Estimated by a model fitted to DFT

ML-predicted HSE06 predicts that the Fe$_\text{i}$–Li$_\text{Ti}$ pair in rutile TiO$_2$ in No. 136 has a binding energy (positive if they attract) (Li_Ti(-3) + Fe_i(+1) → Li_Ti–Fe_i(-2)) of 0.55 eV.